Compound; Symmetry; Functional; Hole mass (along c) [m_e]
Co4O7Rb2; P-31m; ML-r²SCAN; 10.5
C3N6Rh2; R-3c; ML-r²SCAN; 0.95
BaMnO6S; P312; ML-r2SCAN+U; 12.0
Hf5O13Y2; R3; ML-r²SCAN; 4.5
Ge2Se8Si3Sn3; P2/m; ML-r2SCAN+rVV10; 0.51
AgZnScCl6; P-31c; ML-r2SCAN+rVV10; 1.92
AgS4SnY; Imma; ML-r²SCAN; 0.97
Na2O3Si; Cmc2_1; ML-r²SCAN; 4.9
C8Ga2P8Zn; P-3m1; ML-r2SCAN+rVV10; 2.68
Cl4H8N2O5; Pnma; ML-r2SCAN+rVV10; 7.7
La2NPSe4; P2_1/c; ML-r²SCAN; 1.11
La2O3; P31m; ML-r²SCAN; 3.0
B6Ba3Be2Nb3O24Th2; R-3; ML-r²SCAN; 11.0
O5Si2Ti; P-1; ML-r2SCAN+U; 6.5
Ca2GeSe4; Pnma; ML-r2SCAN+rVV10; 2.20
Cs4InGa3Cu4F24; Imma; ML-r²SCAN; 19.1
As2BeMg2; Ibam; ML-r2SCAN+rVV10; 0.247
ordered Ge0.5Sn0.5As; I-42d; ML-r2SCAN+rVV10; 0.232
HfLi8O6; R-3; ML-r²SCAN; 2.61
C12H23N2P; Cmc2_1; ML-r2SCAN+rVV10; 7.0
Fr2Mg14Sb12Sr3; P2_1/c; ML-r2SCAN+rVV10; 0.83
Br2F2SnTl2; I4/mmm; ML-r²SCAN; 1.08
HfNa3S8Y3; R-3m; ML-r²SCAN; 4.6
GaInO5Sr2; P-1; ML-r²SCAN; 1.49